Estimates for ideal, clean interfaces

Calculations on La (111) (Fm3̄m) on a MoO₂ (100) (P2₁/c) substrate with ML-r2SCAN+rVV10 yield an ideal work of separation (W_sep) of 2.78 J m-2.
Calculations on Ru₄Si₃ (001) (Pnma) on a SeO₂ (100) (P4₂/mbc) substrate with ML-r2SCAN+rVV10 (remark: this method failed a lab check: work of separation) yield an ideal work of separation (W_sep) of 1.31 J m-2.
Calculations on YNi₂ (111) (Fd3̄m) on a Ca (111) (Fm3̄m) substrate with ML-r2SCAN+rVV10 yield an ideal work of separation (W_sep) of 1.83 J m-2.
Calculations on Al (111) (Fm3̄m) on a Ti₃O (0001) (P3̄1c) substrate with ML-r2SCAN+rVV10 yield an ideal work of separation (W_sep) of 3.61 J m-2.
Calculations on Ni (100) (Fm3̄m) on an Yb₃Si₅ (101̄1) (P6̄2m) substrate with ML-r2SCAN+rVV10 yield an ideal work of separation (W_sep) of 3.68 J m-2.
With ML-r2SCAN+rVV10, we obtain for KYS₂ (101̄4) (R3̄m) on a Ga₂AsP (100) (P4̄m2) [zincblende (110)] substrate an ideal work of separation (W_sep) of 0.67 J m-2.
With ML-r2SCAN+rVV10, we obtain for Pm-3n W(100) on P42/nmc HfO2(001) (remark: this method failed a lab check: work of separation) an ideal work of separation (W_sep) of 2.81 J m-2.
Calculations on RbCaF₃ (110) (Pm3̄m) on a CuGaO₂ (011̄2) (R3̄m) substrate with ML-r2SCAN+rVV10 yield an ideal work of separation (W_sep) of 1.07 J m-2.
With ML-r2SCAN+rVV10, we obtain for Cmcm SrSn(111) on R-3m NaInS2(10-14) (remark: this method failed a lab check: work of separation) an ideal work of separation (W_sep) of 0.69 J m-2.
With ML-r2SCAN+rVV10, we obtain for Pd₄S (100) (P4̄2₁c) on a PrB₆ (111) (Pm3̄m) substrate an ideal work of separation (W_sep) of 3.14 J m-2.
Calculations on LaSe (100) (Fm3̄m) on a Cu (100) (Fm3̄m) substrate with ML-r2SCAN+rVV10 yield an ideal work of separation (W_sep) of 1.67 J m-2.
Calculations on Cu₂MgSiS₄ (010) (Pmn2₁) on a CdSe (110) (F4̄3m) substrate with ML-r2SCAN+rVV10 yield an ideal work of separation (W_sep) of 0.55 J m-2.
Calculations on Sc₂O₂S (0001) (P6₃/mmc) on a BeSe (111)A (F4̄3m) substrate with ML-r2SCAN+rVV10 yield an ideal work of separation (W_sep) of 1.83 J m-2.
With ML-r2SCAN+rVV10, we obtain for MoSi₂ (101) (I4/mmm) on a Pd₃S (001) (Cmcm) substrate an ideal work of separation (W_sep) of 3.08 J m-2.
Calculations on Ge₂Sb₂Te₅ (0001) (P3̄m1) on a BiI₃ (011̄2) (R3̄) substrate with ML-r2SCAN+rVV10 yield an ideal work of separation (W_sep) of 0.21 J m-2.
With ML-r2SCAN+rVV10, we obtain for Fm-3m Be2C(111) on Pmc21 AlGaN2(010) [wurtzite (10-10)] an ideal work of separation (W_sep) of 2.57 J m-2.
With ML-r2SCAN+rVV10, we obtain for W₂C (010) (Pbcn) on a Re (101̄0) (P6₃/mmc) substrate an ideal work of separation (W_sep) of 5.5 J m-2.
Calculations on CdBr₂ (0001) (P6₃mc) [4H polytype] on a CaO (100) (Fm3̄m) substrate with ML-r2SCAN+rVV10 yield an ideal work of separation (W_sep) of 0.31 J m-2.
Calculations on TiSi₂ (001) (Fddd) on a MgB₂ (0001) (P6/mmm) substrate with ML-r2SCAN+rVV10 yield an ideal work of separation (W_sep) of 4.43 J m-2.
Calculations on CoPt (101) (P4/mmm) on a GeS (100) (Pnma) substrate with ML-r2SCAN+rVV10 (remark: this method failed a lab check: work of separation) yield an ideal work of separation (W_sep) of 1.23 J m-2.
With ML-r2SCAN+rVV10, we obtain for YbSi₂ (101̄1) (P6/mmm) on a Pt₃Te₄ (0001) (R3̄m) substrate an ideal work of separation (W_sep) of 0.79 J m-2.
Calculations on NdTe (100) (Fm3̄m) on a Zr₃GeO₈ (001) (I4̄2m) substrate with ML-r2SCAN+rVV10 (remark: this method failed a lab check: work of separation) yield an ideal work of separation (W_sep) of 1.46 J m-2.
Calculations on P6/mmm AlB2(10-11) on Fm-3m Au(111) with ML-r2SCAN+rVV10 yield an ideal work of separation (W_sep) of 2.16 J m-2.
Calculations on Co (0001) (P6₃/mmc) on a Bi₂Se₃ (0001) (R3̄m) substrate with ML-r2SCAN+rVV10 (remark: this method failed a lab check: work of separation) yield an ideal work of separation (W_sep) of 1.06 J m-2.
With ML-r2SCAN+rVV10, we obtain for AlTi₄N₃ (0001) (P6₃/mmc) on a Ti₆Ge₅ (010) (Ibam) substrate an ideal work of separation (W_sep) of 4.37 J m-2.
Calculations on BaGeF₆ (112̄0) (R3̄m) on a Cu₂ZnSiS₄ (010) (Pmn2₁) substrate with ML-r2SCAN+rVV10 yield an ideal work of separation (W_sep) of 0.29 J m-2.
With ML-r2SCAN+rVV10, we obtain for RhTe (101̄0) (P6₃/mmc) on a K₂Te (111) (Fm3̄m) substrate (remark: this method failed a lab check: work of separation) an ideal work of separation (W_sep) of 0.26 J m-2.
Calculations on Tl(0001) on BaF2(110) (fluorite structure) with ML-r2SCAN+rVV10 (remark: this method failed a lab check: a work of adhesion's change between two substrates) yield a separation work of 0.33 J m-2.
Calculations on Pnnm Pd2B(110) on Fm-3m Mg2Si(110) with ML-r2SCAN+rVV10 (remark: this method failed a lab check: work of separation) yield an ideal work of separation (W_sep) of 2.23 J m-2.
With ML-r2SCAN+rVV10, we obtain for ZrW₂ (110) (Fd3̄m) on a RbErS₂ (101̄1) (R3̄m) substrate (remark: this method failed a lab check: work of separation) an ideal work of separation (W_sep) of 1.53 J m-2.
Calculations on I41md NbAs(103) on Fm-3m Pd(110) with ML-r2SCAN+rVV10 yield an ideal work of separation (W_sep) of 3.11 J m-2.
With ML-r2SCAN+rVV10, we obtain for MgAu (100) (Pm3̄m) on a LaOCl (001) (P4/nmm) substrate (remark: this method failed a lab check: work of separation) an ideal work of separation (W_sep) of 0.39 J m-2.